These calculated values have been blurred a little, so none is exact

anatase (TiO$_{2}$), Mg replacing Ti adjacent to Nb replacing Ti (Mg$_\text{Ti}$–Nb$_\text{Ti}$)
functional: approximate HSE06
remark: the host may rearrange around Mg_Ti–Nb_Ti(+2); the host may rearrange around Mg_Ti–Nb_Ti(+1)
(2+/1+) level relative to the valence band maximum: 0.84 eV

monoclinic ZrO$_{2}$ (P2$_{1}$/c, No. 14), Ca replacing Zr adjacent to Ge replacing Zr (Ca$_\text{Zr}$–Ge$_\text{Zr}$)
functional: approximate HSE06
remark: the host may rearrange around Ca_Zr–Ge_Zr(0)
(0/2−) level relative to the valence band maximum: 1.51 eV

polar orthorhombic HfO$_{2}$ (Pca2$_{1}$, No. 29), C replacing O adjacent to Y replacing Hf (C$_\text{O}$–Y$_\text{Hf}$)
functional: approximate HSE06
remark: the host may rearrange around C_O–Y_Hf(+5); C_O–Y_Hf(+5) may not be converged; the host may rearrange around C_O–Y_Hf(+3)
(5+/3+) level relative to the valence band maximum: 2.31 eV

alpha-BeO, oxygen divacancy (Va$_\text{O}$–Va$_\text{O}$)
functional: approximate HSE06
remark: v_O–v_O(-4) may not be converged
(2−/4−) level relative to the valence band maximum: 8.56 eV

α-Al2O3 (R-3c), Mg on Al's site next to Zn on Al's site
functional: approximate HSE06
acceptor ionization energy (0/1−): 0.87 eV

diamond cubic Si, substitutional Ge adjacent to C in an interstitial position (Ge$_\text{Si}$–C$_\text{i}$)
functional: approximate HSE06
acceptor ionization energy (0/1−): 1.4 eV

α-quartz SiO$_{2}$, C replacing O adjacent to Hf replacing Si (C$_\text{O}$–Hf$_\text{Si}$)
functional: approximate HSE06
remark: C_O–Hf_Si(+4) can rearrange into a lower defect; C_O–Hf_Si(+4) has rearranged away from the named sites; C_O–Hf_Si(+4) may not be converged; C_O–Hf_Si(+3) has rearranged away from the named sites; C_O–Hf_Si(+3) may not be converged; the host may rearrange around C_O–Hf_Si(+3); the host may rearrange around C_O–Hf_Si(+4)
(4+/3+) level relative to the valence band maximum: 0.71 eV

zinc-blende GaAs (F-43m), As on Ga's site next to C on As's site
functional: approximate HSE06
acceptor ionization energy (0/1−): 1.31 eV

wurtzite GaN (P63mc), Ca on Ga's site next to In on Ga's site
functional: approximate HSE06
acceptor ionization energy (0/1−): 0.35 eV

zinc-blende Si$_{0.5}$Ge$_{0.5}$, As replacing Si adjacent to a vacant Si site (As$_\text{Si}$–Va$_\text{Si}$), atomically ordered alloy
functional: approximate HSE06
remark: As_Si–v_Si(+1) can rearrange into a lower defect; at or just beyond a band edge in HSE06
(2+/1+) level relative to the valence band maximum: -0.04 eV

Si2N2O (Cmc21), C on N's site next to a vacancy of N
functional: approximate HSE06
remark: C_N–v_N(+1) can rearrange into a lower defect; C_N–v_N(0) can rearrange into a lower defect; C_N–v_N can rearrange into a lower defect
(1+/0) level relative to the valence band maximum: 1.25 eV

β-Si$_{3}$N$_{4}$ (P6$_{3}$/m, No. 176), O replacing N adjacent to a vacant N site (O$_\text{N}$–Va$_\text{N}$)
functional: approximate HSE06
remark: the host may rearrange around O_N–v_N(-3); the host may rearrange around O_N–v_N(-4); O_N–v_N(-4) may not be converged
(3−/4−) level relative to the valence band maximum: 5.19 eV

bixbyite In$_{2}$O$_{3}$, C replacing O adjacent to Zr replacing In (C$_\text{O}$–Zr$_\text{In}$)
functional: approximate HSE06
remark: C_O–Zr_In(+7) may not be converged; the host may rearrange around C_O–Zr_In(+5); C_O–Zr_In(+5) may not be converged
(7+/5+) level relative to the valence band maximum: 1.34 eV

zinc-blende AlAs (F$\bar{4}$3m, No. 216), Si replacing Al adjacent to Si replacing Al (Si$_\text{Al}$–Si$_\text{Al}$)
functional: approximate HSE06
(2+/0) level relative to the valence band maximum: 1.73 eV

alpha-SnO (P4/nmm), Ga on Sn's site next to K on Sn's site
functional: approximate HSE06
(0/2−) level relative to the valence band maximum: 0.43 eV

rutile GeO2 (P42/mnm), As on Ge's site next to N on O's site
functional: approximate HSE06
remark: As_Ge–N_O(+4) has rearranged away from the named sites; As_Ge–N_O(+4) may not be converged
(4+/1+) level relative to the valence band maximum: 0.55 eV

diamond-cubic Ge (Fd$\bar{3}$m, No. 227), F in an interstitial position adjacent to O in an interstitial position (F$_\text{i}$–O$_\text{i}$)
functional: approximate HSE06
(1+/1−) level relative to the valence band maximum: -0.33 eV

wurtzite AlN (P63mc), Ti on Al's site next to interstitial H
functional: approximate HSE06
(2+/0) level relative to the valence band maximum: 2.54 eV

4H-SiC (P6$_{3}$mc, No. 186), Be replacing Si adjacent to vanadium replacing Si
functional: approximate HSE06
remark: at or just beyond a band edge in HSE06
(2−/3−) level relative to the valence band maximum: 3.11 eV

rhombohedral LaAlO$_{3}$ (R$\bar{3}$c, No. 167), lanthanum–oxygen divacancy (Va$_\text{La}$–Va$_\text{O}$)
functional: approximate HSE06
(1−/2−) level relative to the valence band maximum: 4.23 eV

monoclinic Ga$_{2}$O$_{3}$, Fe replacing Ga adjacent to Si replacing Ga (Fe$_\text{Ga}$–Si$_\text{Ga}$)
functional: approximate HSE06
(2+/1+) level relative to the valence band maximum: 0.65 eV

CaF2 (Fm-3m), vacancy of Ca next to interstitial H
functional: approximate HSE06
remark: the host may rearrange around v_Ca–H_i(+1)
(1+/0) level relative to the valence band maximum: 0.83 eV

cubic Y$_{2}$O$_{3}$ (Ia$\bar{3}$, No. 206), Al replacing Y adjacent to a vacant O site (Al$_\text{Y}$–Va$_\text{O}$)
functional: approximate HSE06
(1−/2−) level relative to the valence band maximum: 5.58 eV

ZrSiO4 (I41/amd), La on Zr's site next to Y on Zr's site
functional: approximate HSE06
remark: a lower state of La_Zr–Y_Zr(+1) may be missing
(1+/0) level relative to the valence band maximum: 0.23 eV